Machine-learning estimates, not calculations

Fm-3m BaF2(111) on Pm-3m TlCl(110) by estimated r2SCAN+rVV10 -> interfacial work of separation 0.4 J m⁻²